Properties predicted by machine learning for materials that may not exist:

Crystal	Symmetry	Case	Functional	Remark	Result
KMgMnAlIrS6	C2/m	at 300 K	ML-DFT-r2SCAN	-	κ_lat without phonon-isotope scattering 2.7 W m⁻¹ K⁻¹
ordered ZrSe0.5S1.5	#12	Pa_Zr	ML-r²SCAN+rVV10 with HSE06 band edges	further charges may be stable	ε(-/0) − E_v 1.4 eV
Nb3Co on top of a-HfSiO4	-	-	ML-DFT-r2SCAN	a learned potential made the glass	W_sep (unrelaxed) 2.0 J/m²
CaLa3Sc6Ag6Au4	P4/mmm	-	ML-DFT-r2SCAN	-	formation energy from the elements -0.5 eV per atom
Y(0001)–HfSe2 monolayer interface	-	-	ML-r²SCAN+rVV10 with HSE06 band edges	this method failed a lab check	barrier height Φ_Bn 0.2 eV
AgMgInSe3	Cm	Mg on Ag's site	ML-r²SCAN+rVV10 with HSE06 band edges	further charges may be stable	ε(0/+) − E_v 1.1 eV
Ac2O3(0001) (P-3m1) on a Si(111) (Fd-3m) substrate	-	-	ML-r²SCAN+rVV10 with HSE06 band edges	-	valence band offset E_v(Ac2O3) − E_v(Si) -2.8 eV
PbI2(0001) (P63mc) [4H polytype]/Y6WO12(10-11) (R-3)	-	-	ML-r²SCAN+rVV10	this method failed a lab check	work per unit area to separate the interface into two free surfaces 0.4 J/m²
a-Al₂₄.₄Hf₁₀.₄Ba₃.₉O₆₁.₃	-	-	ML-DFT-r2SCAN	a learned potential made the glass	static dielectric constant ε_0 12
Ca2LaAgS4	#10	(20-1) surface plane	ML-DFT-r2SCAN	-	VBM depth below vacuum 4.9 eV
Ba3Np3ScTe8	#134	-	ML-DFT-HSE06	-	estimated bandgap energy 0.0 eV
melt-quenched amorphous (Al2O3)0.347(La2O3)0.297(SiO2)0.305(Ta2O5)0.051	-	-	ML-DFT-HSE06	a learned potential made the glass	estimated electronic gap counting tail states 5.5 eV
Sc11Au9Co4	#65	-	ML-DFT-r2SCAN	-	formation energy from the elements -0.7 eV per atom
Tl(0001)/LiF(001) interface	-	-	ML-r²SCAN+rVV10	this method failed a lab check	reversible work per unit area to separate the interface into two free surfaces 0.3 J/m²
P16OsZn7Sb32	#121	-	ML-r²SCAN+rVV10	-	formation energy from the elements 0.0 eV per atom
amorphous Ta41Hf31Al28 oxide	-	-	ML-r²SCAN with HSE06's shift	a learned potential made the glass; this method failed a lab check	estimated optical band gap E_g from the Tauc plot 4.9 eV